Learned estimates of DFT results for real and hypothetical materials (not calculations):

When TiCu₂Al on top of 3C-SiC(100) is calculated with ML-r²SCAN with HSE06 band edges (remark: this method failed a lab check), the electron Schottky barrier is 0.4 eV.
We ran ML-r²SCAN+rVV10 with HSE06 band edges on cubic GeTe(110) on B1 MgO(100), fit 2 and found that its valence-band edge of GeTe above that of MgO is 1.8 eV.
When the Ge₀.₉Zr₀.₁O₂/GaSb interface is calculated with ML-r²SCAN with hybrid band edges (remark: a learned potential made the glass; this method failed a lab check), the conduction-band offset ΔE_c (Ge₀.₉Zr₀.₁O₂ relative to GaSb) is 1.2 eV.
When a (111) slab of orthorhombic Mg(BH₄)₂ (Fddd, No. 70) (from the bulk band edges) is calculated with ML-DFT (r2SCAN), the ionization energy is 8.1 eV.